| crystal | space group | theory | remark | result |
|---|---|---|---|---|
| tetragonal La4IrAu intermetallic | P4/mmm | ML-DFT-r2SCAN | - | compression modulus 47 GPa |
| amorphous Hf87Y8Si5 oxide | - | ML-r²SCAN+rVV10 | a learned potential made the glass | Young's modulus 144 GPa |
| Chevrel-phase Mo3Te4(10-11) surface | - | ML-RPBE | - | DFT-RPBE OH adsorption energy 0.3 eV |
| Au host with Ta solute at T = 750 K | - | ML-DFT-r2SCAN | - | free energy of grain boundary segregation -0.2 eV |